Rough figures, taken from calculations and perturbed at random

approximate HSE06 run on low quartz (SiO2), B on Si's site next to interstitial Li finished: binding energy for B_Si(-1) + Li_i(+1) → B_Si–Li_i(0) = 1.55 eV
approximate HSE06 run on Hf0.5Zr0.5O2 in hafnia's polar orthorhombic form, with Hf and Zr in alternate (001) planes, F on the O sublattice adjacent to the Zr vacancy (remark: F_O–v_Zr(+1) can rearrange into a lower defect; the host may rearrange around F_O–v_Zr(+1); F_O–v_Zr can rearrange into a lower defect; v_Zr(0) can rearrange into a lower defect; the host may rearrange around v_Zr(0); v_Zr can rearrange into a lower defect) finished: pair binding energy for a Fermi level at the host's own trapped hole's level = 0.83 eV
approximate HSE06 run on α-Al2O3, nearest-neighbour pair of Si substituting for Al and C occupying one Al site (remark: C_Al–Si_Al(-2) has rearranged away from the named sites; the host may rearrange around C_Al–Si_Al(-2); the host may rearrange around C_Al(-3)) finished: binding energy (positive if they attract) (C_Al(-3) + Si_Al(+1) → C_Al–Si_Al(-2)) = 2.04 eV
approximate HSE06 run on wurtzite AlN, Be on Al's site next to Zn on Al's site finished: energy of the -1/-2 transition below the conduction band bottom = 3.99 eV
approximate HSE06 run on β-Ga2O3, magnesium replacing a gallium atom paired with a S_O substitution finished: binding energy of the -1 complex = -0.07 eV
approximate HSE06 run on baddeleyite-type HfO2, complex of Y replacing a Hf atom and a Cu_i interstitial finished: +1/0 level relative to the VBM = 2.42 eV
approximate HSE06 run on zinc-blende ZnS (F-43m), substitutional Ag on the Zn sublattice next to a Cl_S substitution finished: binding energy (positive if they attract) (Ag_Zn(-1) + Cl_S(+1) → Ag_Zn–Cl_S(0)) = 0.77 eV
approximate HSE06 run on Si2N2O (Cmc21), complex of Al in place of one Si atom and an O_N substitution finished: CBM-referenced depth of ε(+1/0) = 6.88 eV
approximate HSE06 run on wurtzite ZnO, nearest-neighbour pair of the Mg_Zn substitutional defect and the O vacancy finished: transition level above valence band (+2/0) = 2.56 eV
approximate HSE06 run on silicon, nearest-neighbour pair of C at an interstitial site and a single F interstitial finished: 0/-1 level relative to the VBM = 1.2 eV
approximate r2SCAN run on SiC, interstitial W atoms, q = 0, 4H finished: migration barrier (within the (0 0 1) plane) = 2.49 eV
approximate HSE06 run on rhombohedral LaAlO3 (R-3c), Mg on Al's site next to a vacancy of Al (remark: the host may rearrange around Mg_Al–v_Al(0)) finished: binding energy (positive if they attract) (between neutral defects) = 1.4 eV